Surrogate-model predictions

According to ML-r2SCAN+rVV10, KF (100) (Fm-3m) on a GeSb₂Te₄ (0001) (R-3m) substrate has a work of separation W_sep of 0.2 J m⁻².

At the ML-r2SCAN+rVV10 level, Pd₄S (100) (P-42₁c) on a Bi₂SiO₅ (100) (Cmc2₁) substrate (remark: this method failed a lab check: work of separation) shows a work of separation W_sep of 1.7 J m⁻².